Formula & Space group & Functional & Result \\
\hline
dysprosium magnesium sulfide (Dy$_4$MgS$_7$) & Cm & ML-r²SCAN+rVV10 & hole mass 0.8 m_e \\
TaPt5Al & P4/mmm & ML-r2SCAN & bulk modulus 244 GPa \\